Note: every value here is a machine-learned estimate of the named method's result; none was calculated or measured. Some random noise has been added.

The estimated HSE06 prediction for the binding energy of a complex of Cd occupying one Ge site and the Co-on-Ge substitution at nearest-neighbour separation in SiGe (F-43m) (remark: all defects neutral) is 0.2 eV.
If estimated r2SCAN is used for the Pd_i defect where CrGe (FeSi type) meets Si(111) (remark: an idealized interface), the resulting segregation energy (negative when the best interface site is more stable than a site inside the semiconductor) is -1.49 eV.
With estimated r2SCAN+rVV10, the relaxed separation energy per unit area for SiO2(101) (α-cristobalite structure) covered first with C at a coverage of 1/2 ML and then with Co(0001) (remark: this method failed a lab check: a work of adhesion's change between two substrates) is 0.4 J/m².
In this work, the work of separation (relaxed separated slabs minus the joined interface, per unit area, with the impurity on its preferred side) for the Os(0001)/B-ended TiB2(0001) (aluminium diboride structure) interface with 9.0 Cl atoms per square nanometre (remark: not checked against measurements) at the estimated r2SCAN level is 0.35 J/m2.
In estimated HSE06, the total binding energy (fully separated minus clustered, neutral charge states throughout) associated with a vacancy whose nearest neighbours include two Ga in silicon is about 2.9 eV.
For an interstitial Li atom at the interface between Ir2Si and Ge(001) (remark: an idealized interface), we find the estimated r2SCAN best-site segregation energy to be about -0.7 eV.
Estimated r2SCAN puts the interfacial segregation energy for Bi substituting for Si at the interface of Si(001) with an overlayer of amorphous TiO2 (remark: an idealized interface; a learned potential made the glass) at -0.8 eV.
We report the estimated r2SCAN interface segregation energy (referenced to the dopant inside the semiconductor, negative if the best interface site attracts it) for a single In atom replacing Si in the interfacial region of ScIn3/SiGe(001) (remark: an idealized interface) as -1.11 eV.
Property: pair binding strength (energy by which the neutral pair lies below its separate neutral constituents); system: interstitial Co next to one C atom in place of a host O atom in orthorhombic Si2N2O; estimated HSE06 value: 4.7 eV.
If estimated r2SCAN is used for a layer of Ti(0001) on a substrate of rhombohedral trifluoride-type AlF3(01-12) with 7.6e14 atoms/cm² of Zr sandwiched between them (remark: not checked against measurements), the resulting relaxed film-substrate work of separation is 0.6 J/m².
With exchange and correlation described by estimated HSE06, the defect-pair binding energy for cubic BN containing one Pt atom in an interstitial position and O at a site normally held by N as nearest neighbours (remark: all defects neutral) is 3.3 eV.
Note on a complex of Se at a site normally held by N and a single As atom replacing N at nearest-neighbour separation in cubic BN: neutral-pair binding energy with estimated HSE06 is 0.6 eV.
